Properties predicted by machine learning for possibly hypothetical materials.

With ML-r²SCAN+U, we obtain for monoclinic Sc₃Ga₂AsO₉ (No. 12) a bulk elastic modulus of 159 GPa.
With ML-HSE, we obtain for a (100) slab of monoclinic PbTe₂S₆ (No. 12) (from the bulk band edges) a valence band maximum below the vacuum level of 5.9 eV.
With ML-r²SCAN, we obtain for a (0001) slab of rhombohedral Zr₃ZnB (No. 166) a WF of 4.1 eV.
Calculations on melt-quenched amorphous As₂₄O₁₈Se₅₈ with an ML model of a learned potential yield a ρ of 4.0 g cm⁻³.
With ML-r²SCAN+rVV10 with HSE06 band edges, we obtain for a cubic ScPd₃(110) contact to monoclinic MgV₂O₆(001) (remark: this method failed a lab check) an n-SBH of 0.6 eV.
With ML-r²SCAN+rVV10, we obtain for SbMg2GeTe4 (I-42m) an unscreened plasma frequency of 2.1 eV.
Calculations on RbYTeSe (R3m) with ML-r²SCAN+rVV10 yield an estimated electronic band gap of 1.7 eV.
Calculations on As on Se's site in Sr2InAlSe5 (Cmc21) with ML-r²SCAN+rVV10 with HSE06 band edges (remark: further charges may be stable) yield a (0/-) charge transition level above the VBM of 1.0 eV.
Calculations on monoclinic Al₂TaO₅ (No. 14) with ML-r²SCAN yield an electron band mass of 2.7 m_0.
Calculations on a Tl(101̄0) contact to monolayer SnS₂ with ML-r²SCAN+rVV10 with HSE06 band edges (remark: this method failed a lab check) yield an n-SBH of 0.2 eV.
With ML-r²SCAN+rVV10, we obtain for hexagonal PdSn₂O₆ (No. 193) (temperature: 300) a mean κ_lat at room temperature with no phonon–isotope scattering (r2SCAN phonon BTE) of 39 W/m-K.
Calculations on the (100) surface of SmAlO3 (Pnma) with an ML model of the study of adsorption in HSE06+D4 (starting from r²SCAN's structures) yield an adsorption energy of hydrogen from HSE06 with the D4 dispersion correction of 0.9 eV.
With ML-r²SCAN, we obtain for a (0001) slab of rhombohedral RbSrI₃ (No. 148) a valence band maximum below the vacuum level of 6.6 eV.
Calculations on the a-SiO₂/a-HfO₂ interface with Sn–Yb oxide interlayer (cation ratio 50:50, total cation dose 3.6×10¹⁴ cm⁻²) with ML-r²SCAN (remark: a learned potential made the glass; this method failed a lab check; the HfO2 is largely crystalline) yield a ΔVt of -0.11 V.
With ML-r²SCAN, we obtain for rhombohedral NH₄SnCl₃ (No. 146) a hole effective mass mh* of 0.7 m_0.
Calculations on amorphous B56Si24Al20 oxide with ML-r²SCAN+rVV10 (remark: a learned potential made the glass) yield a ρ of 2.1 g cm⁻³.